Output of a DFT surrogate for known or invented materials (not first-principles results):

ML-r²SCAN run on TiCo15Sn4 in P4/mmm finished: luminous transmittance T_lum for a 10 nm thin film = 21.8 %
ML-r²SCAN run on Al1 Mn1 Ni2 in Fm-3m finished: reflectance (λ = 550 nm) = 45.5 %
ML-r²SCAN run on In1 Pd6 Pt1 in C2/m finished: reflectance (λ = 450 nm) = 60.5 %
ML-r²SCAN run on Ir3 Rh4 in I4/mmm finished: average interband dielectric loss factor ε″ over the 800–2500 nm band = 80.5